Machine-learning estimates, not calculations

[surrogate HSE06] 3C-SiC (F-43m), Cr interstitial in the first coordination shell of Ge substituting for Si (remark: shallow levels aren't counted): transition level above valence band (+2/+1) = 1 eV
[surrogate HSE06] α-quartz SiO2, Nb on Si's site next to Sn on Si's site (remark: shallow levels aren't counted): charge transition level (+1/0) below the conduction band minimum = 3.39 eV
[ML-predicted HSE06] monoclinic HfO2 (P21/c), niobium on the hafnium site beside a Be_Hf substitution: complex binding energy for total charge -3 = -0.22 eV
[surrogate HSE06] alpha-Al2O3, S on O's site next to a vacancy of O (remark: shallow levels aren't counted): ε(+4/+2) above the valence band maximum = 0.9 eV
[ML-predicted r2SCAN] MoS2, Pt in interstitial configuration, q = +2, bulk 2H: migration barrier = 1.08 eV
[ML-HSE06] germanium, Au(i)(+1): hopping barrier for long-range diffusion = 0.16 eV
[surrogate HSE06] bixbyite Y2O3, nearest-neighbour pair of substitutional B on the Y site and an interstitial N atom (remark: shallow levels aren't counted): -1/-2 ionization level above the VBM = 3.98 eV
[ML-estimated HSE06] diamond cubic Si (Fd-3m), Mn_i-Na_i complex: reaction energy gain for Mn_i(0) + Na_i(+1) → Mn_i–Na_i(+1) = 0.26 eV
[ML-HSE06] wurtzite GaN, V_Ga-V_Ga complex (remark: shallow levels aren't counted): location of ε(+1/0) above the valence band edge = 0.5 eV
[ML-hybrid DFT (HSE06)] beta-gallium oxide, defect pair of a vanadium interstitial and aluminum at the gallium position: binding energy of the complex (neutral defects, energy cost of separating the pair) = 0.02 eV
[ML-estimated HSE06] β-Si3N4, Cd_Si substitutional defect immediately neighbouring Mn substituting for Si: reaction energy gain for Cd_Si(-2) + Mn_Si(-1) → Cd_Si–Mn_Si(-3) = -0.89 eV
[surrogate r2SCAN] ZrO2, diffusing Nb interstitials with charge +2, monoclinic: migration energy = 2.6 eV
[ML-HSE06] rutile GeO2 (P42/mnm), C_Ge-Mg_Ge pair (remark: shallow levels aren't counted): transition level below conduction band (-1/-2) = 2.22 eV
[ML-estimated HSE06] h-BN, complex of a Ga_B substitution and La substituting for B (remark: shallow levels aren't counted): transition level below conduction band (-1/-2) = 0.53 eV
[ML-estimated HSE06] wurtzite ZnO (P63mc), Ba on the Zn site next to substitutional Na on the Zn sublattice (remark: shallow levels aren't counted): thermodynamic 0/-1 level above the valence band = 0.27 eV
[surrogate HSE06] C (Fd-3m), As substituting for C paired with a Sc_C substitution: binding energy at E_F = the valence band's top = 0.72 eV
[ML-estimated HSE06] ZB InP, Sc_In substitution beside P at an In site: binding energy in the neutral charge state = 0.15 eV
[ML-predicted HSE06] zinc-blende GaAs (F-43m), K_Ga substitution paired with a Cr interstitial: binding energy evaluated at the valence band's top = 0.77 eV
[ML-HSE06] bixbyite Sc2O3, In on Sc's site next to interstitial Be: complex binding energy for total charge 0 = 0.57 eV
[ML-estimated HSE06] cubic In2O3, nearest-neighbour configuration of one S atom in place of a host O atom and interstitial C: binding energy of the neutral pair = 0.38 eV
[estimated HSE06] wurtzite AlN (P63mc), nearest-neighbor pair of a Mn atom at an interstitial site and the N vacancy (remark: shallow levels aren't counted): transition level above valence band (+4/+3) = 0.18 eV
[ML-estimated HSE06] ZrSiO4 (I41/amd), single Ge atom replacing Zr and substitutional F on the O site side by side: defect-pair binding energy for F_O(+1) + Ge_Zr(-2) → F_O–Ge_Zr(-1) = 1.4 eV
[ML-HSE06] hexagonal La2O3, single Br atom replacing O and a single Cl atom replacing O on neighbouring sites (remark: shallow levels aren't counted): location of ε(+4/+2) above the valence band edge = 0.52 eV
[ML-estimated HSE06] crystalline InGaZnO4, with Ga and Zn ordered in rows, Li on Zn's site next to Mg on Ga's site (remark: shallow levels aren't counted): ε(+1/0) − E_V = 0.26 eV